{"compound": "LaPt3B", "space_group": "P4mm", "method": "ML-DFT (r2SCAN)", "daylight through a 10 nm film [%]": 17}
{"compound": "ZrTi3C2S2", "space_group": "P3m1", "method": "ML-DFT (r2SCAN)", "daylight through a 10 nm film [%]": 39}
{"compound": "CoCuSn2S2", "space_group": "Fmmm", "method": "ML-DFT (r2SCAN)", "daylight through a 10 nm film [%]": 25}
{"compound": "Zr3Ru2AsMg3", "space_group": "P-62m", "method": "ML-DFT (r2SCAN)", "daylight through a 10 nm film [%]": 19}
{"compound": "CrCu3Sb4", "space_group": "P-3m1", "method": "ML-DFT (r2SCAN)", "daylight through a 10 nm film [%]": 23}
{"compound": "Y4GeSe5", "space_group": "C2/m", "method": "ML-DFT (r2SCAN)", "daylight through a 10 nm film [%]": 60}
{"compound": "SrY12Ni6", "space_group": "Im-3", "method": "ML-DFT (r2SCAN)", "daylight through a 10 nm film [%]": 26}
{"compound": "Nb2CuP", "space_group": "Amm2", "method": "ML-DFT (r2SCAN)", "daylight through a 10 nm film [%]": 21}
{"compound": "Ti5MoRh4", "space_group": "P4/mmm", "method": "ML-DFT (r2SCAN)", "daylight through a 10 nm film [%]": 23}
{"compound": "Mg2Cu2AgBIr", "space_group": "Cmmm", "method": "ML-DFT (r2SCAN)", "daylight through a 10 nm film [%]": 28}
{"compound": "Sr3CuGa", "space_group": "Pmmn", "method": "ML-DFT (r2SCAN)", "daylight through a 10 nm film [%]": 44}
{"compound": "Ba4Zr3In6Fe3", "space_group": "P-6m2", "method": "ML-DFT (r2SCAN)", "daylight through a 10 nm film [%]": 29}